Machine-learning estimates, not calculations

a cubic PrB6(111)/tetragonal Pd4S(100) junction was studied in ML-predicted r2SCAN+rVV10, where its interfacial work of separation equals 3.12 J/m2. Within ML-predicted r2SCAN+rVV10, a tetragonal BaS3(100)/tetragonal SrMoO4(101) junction is found to have an interfacial work of separation of 0.54 J/m2. Within ML-predicted r2SCAN+rVV10, Al(111) on Ca-terminated CaZrO3(010) (remark: this method failed a lab check: a work of adhesion's change between two substrates) is found to have an interfacial work of separation of 1.22 J/m2. Pm-3m RuAl(110) on Fm-3m GeTe(110) was studied in ML-predicted r2SCAN+rVV10 (remark: this method failed a lab check: work of separation), where its interfacial work of separation equals 2.81 J/m2. Within ML-predicted r2SCAN+rVV10, a trigonal Ti2O(10-10)/tetragonal FeNi(001) junction is found to have an interfacial work of separation of 5.08 J/m2. Within ML-predicted r2SCAN+rVV10, a rhombohedral NaYS2(0001)/tetragonal AgAuF4(112) junction is found to have an interfacial work of separation of 0.74 J/m2. Within ML-predicted r2SCAN+rVV10, a hexagonal MoP(0001)/orthorhombic Ga(100) junction is found to have an interfacial work of separation of 4.03 J/m2. Within ML-predicted r2SCAN+rVV10, a cubic HoTl(111)/cubic AlSb(110) junction (remark: this method failed a lab check: work of separation) is found to have an interfacial work of separation of 1.48 J/m2. Within ML-predicted r2SCAN+rVV10, a rhombohedral RbHoO2(0001)/cubic Rb2PtCl6(111) junction is found to have an interfacial work of separation of 0.47 J/m2. a tetragonal CuInS2(101)/cubic AlAs(110) junction was studied in ML-predicted r2SCAN+rVV10, where its interfacial work of separation equals 0.93 J/m2. a cubic InP(110)/rhombohedral BaSnF6(01-12) junction was studied in ML-predicted r2SCAN+rVV10, where its interfacial work of separation equals 0.4 J/m2. a trigonal PdTe2(0001)/cubic Cu(100) junction was studied in ML-predicted r2SCAN+rVV10, where its interfacial work of separation equals 1.77 J/m2. Within ML-predicted r2SCAN+rVV10, a tetragonal NbAs(103)/cubic ZrN(100) junction is found to have an interfacial work of separation of 1.78 J/m2. I4/mcm Hf2Ge(112) on P63/mcm Nb5N6(0001) was studied in ML-predicted r2SCAN+rVV10, where its interfacial work of separation equals 3.67 J/m2. a cubic VIr3(100)/tetragonal La2BiO2(101) junction was studied in ML-predicted r2SCAN+rVV10, where its interfacial work of separation equals 2.77 J/m2. Fm-3m ScS(100) on P42/nmc ZrO2(100) was studied in ML-predicted r2SCAN+rVV10 (remark: this method failed a lab check: work of separation), where its interfacial work of separation equals 1.18 J/m2.